These calculated values have been blurred a little, so none is exact

We ran approximate HSE06 on a vacant Si site beside a C atom occupying a Si site in 4H-SiC in P63mc (remark: C_Si–v_Si can rearrange into a lower defect; v_Si can rearrange into a lower defect) and found that its association energy for C_Si(0) + v_Si(-3) → C_Si–v_Si(-3) is 0.08 eV.

We ran approximate HSE06 on substitutional N on the O site with Ga at a site normally held by In as its nearest neighbour in bixbyite In2O3 and found that its binding energy at E_F = the conduction band's bottom is -0.08 eV.

When Al on Si's site next to As on Si's site in α-quartz SiO2 in P3221 is calculated with approximate HSE06, the binding energy, neutral complex from neutral partners is 4.43 eV.

When Ni_i carrying total charge +1 in rhombohedral LaAlO3 (unpaired electrons: 1) is calculated with approximate r2SCAN, the migration barrier (in all three dimensions) is 2.02 eV.

We ran approximate HSE06 on a Cl_O substitution paired with substitutional N on the O sublattice in α-Al2O3 in R-3c and found that its +2/+1 ionization level above the VBM is 1.12 eV.

When interstitially diffusing H with charge -1 in rock-salt MgO is calculated with approximate r2SCAN, the diffusion barrier (in all three dimensions) is 0.66 eV.

When a complex of the Be-on-Al substitution and Ti substituting for Al at nearest-neighbour separation in wurtzite AlN in P63mc is calculated with approximate HSE06, the binding energy for Be_Al(0) + Ti_Al(+1) → Be_Al–Ti_Al(+1) is 0.16 eV.

We ran approximate HSE06 on Li on Zn's site next to a vacancy of Zn in wurtzite ZnO and found that its transition level above valence band (-1/-2) is 1 eV.